MgGeN2 (space group Pna21), (010) surface, from the bulk band edges by ML-r²SCAN -> ionization potential 5.86 eV